* SrCd2P2 in P-3m1: ML-r²SCAN ion-clamped dielectric constant (r²SCAN) 9.6
* scandium(III) telluride in Fddd, N$_{Te}$ defect, in the growth that favours it most: ML-r2SCAN+rVV10 with HSE06 band edges (remark: further charges may be stable) energy of defect formation with the Fermi level at the gap centre 1.34 eV
* BiGd$_3$O$_{36}$Ta$_{12}$(111) slab in Cm, from the bulk band edges: ML-r²SCAN ionization potential 7.39 eV
* gallium phosphate in P2$_1$: ML-r²SCAN low-frequency dielectric constant 4.61
* MnTe$_3$Zn$_2$ in Cc: ML-r2SCAN+rVV10, without spin-orbit coupling, averaged at 300 K, over all directions mean hole effective mass m$_h$* 0.84 m_0
* AgCl$_6$Pa in C2/m: ML-r2SCAN+rVV10 conduction-band effective mass 15.4 m_0
* In$_5$Rh$_6$Y in P6$_3$/mcm: ML-r²SCAN plasma frequency ω$_p$ 3.66 eV
* double perovskite strontium magnesium molybdate in P2$_1$/c: ML-r²SCAN conduction-band effective mass 1.49 m_0
* amorphous As$_{21}$Ge$_5$S$_{40}$Sb$_{27}$Te$_7$: ML-r2SCAN+D3 (remark: a learned potential made the glass) form. energy -0.08 eV/atom
* Br$_2$Ca$_2$O in P2$_1$/m: ML-r²SCAN K$_0$ 27.9 GPa
* Au(111) on LuNbO$_4$(010): ML-r2SCAN+rVV10 (remark: this method failed a lab check) work of separation W$_{sep}$ 0.55 J m⁻²
* ScSe contact on InAlAs$_2$(110): ML-r²SCAN γ$_{int}$ 0.12 J m⁻²
* Au$_7$Bi$_3$Cd$_3$Ga$_4$Sr in C2/m: ML-r²SCAN predicted E$_{gap}$ 0.00 eV
* HfO$_6$PdSr$_2$ in P2$_1$/c, O vacancy (V$_{O}$) diffusion, ion charge: -2, path: the easiest: ML-HSE06 on a learned potential's paths activation barrier for hopping 1.03 eV
* amorphous Al$_{24}$H$_7$Ta$_{69}$ (2.531 g/cc): ML-r2SCAN+rVV10 (remark: a learned potential made the glass) energy of formation from the elements 0.20 eV/atom
* O$_7$Sb$_2$Ti(100) slab in Pa$\bar{3}$: ML-r²SCAN ionization potential 8.06 eV
* amorphous Bi$_2$O$_3$-Ta$_2$O$_5$-Al$_2$O$_3$ (27 mol% Ta$_2$O$_5$ and 8 mol% Al$_2$O$_3$, balance Bi$_2$O$_3$): ML-r2SCAN+rVV10 (remark: a learned potential made the glass) energy of formation from the elements -2.07 eV/atom
* NaGdSiS4 in P21, at 300 K: ML-r²SCAN isotopically pure κ$_{ph}$ 0.80 W m-1 K-1
* Al$_3$Pd$_2$ in P$\bar{3}$m1, paired Al-on-Pd and Pd-on-Al antisites, charge: 0: ML-r²SCAN close anti-site pair energy 2.14 eV
* AcYZrC2O in P-6m2: ML-r²SCAN predicted E$_{gap}$ 0.00 eV
* NaNb$_6$Te$_8$(21$\bar{3}$0) slab in P$\bar{3}$: ML-r2SCAN+rVV10 surface energy σ 0.85 J m⁻²
* GdScO$_3$(001)/SrMg$_2$Bi$_2$(0001) interface: ML-r2SCAN+rVV10 with HSE06 band edges (remark: 4f levels left out) valence band offset E$_v$(film) − E$_v$(substrate) -3.70 eV
* amorphous Sb24Te15Se61: ML-r2SCAN with HSE06's shift (remark: a learned potential made the glass; this method failed a lab check) predicted E$_g$ (Tauc) 1.03 eV
* amorphous SiO2/HfO2 with an oxide layer of 50% Nb and 50% La: ML-r²SCAN (remark: a learned potential made the glass; this method failed a lab check; the HfO2 is largely crystalline) ΔVt -0.374 V